Surrogate-model predictions

monoclinic HfO2 (P21/c), Ta on Hf's site next to Te on O's site; estimated DFT-HSE06; Eb (EF at midgap, positive if bound) 0.4 eV
3C-silicon carbide (F-43m, no. 216), arsenic–beryllium complex (As_{C}–Be_{Si}); ML-DFT-HSE06 (remark: shallow levels aren't counted); (0/-1) CTL above the VBM 0.81 eV